Estimated by a model fitted to DFT

Q: What does ML-predicted HSE06 give for Si in place of one Al atom paired with substitutional Sn on the Al sublattice in α-Al2O3?
A: The binding energy of the pair in charge state 0 is 0.69 eV.

Task: estimate the ML-estimated HSE06 result for an extra, interstitial N atom paired with an extra, interstitial N atom in monoclinic HfO2 (P21/c).
Answer: fixed-charge binding energy (q = +4) -0.1 eV

Task: estimate the ML-HSE06 result for Sn on Si's site next to Ti on Si's site in 4H-SiC (remark: shallow levels aren't counted).
Answer: position of the 0/-1 level above the VBM 3.02 eV

Task: estimate the ML-estimated HSE06 result for a complex of an extra, interstitial chlorine atom and a fluorine interstitial in wurtzite GaN (P63mc) (remark: shallow levels aren't counted).
Answer: thermodynamic 0/-1 level above the valence band 2.93 eV

Q: What does ML-HSE06 give for the first-neighbour pair formed by an extra O atom between lattice sites and substitutional F on the O site in alpha-quartz SiO2 (P3221) (remark: shallow levels aren't counted)?
A: The +1/0 ionization level above the VBM is 1.49 eV.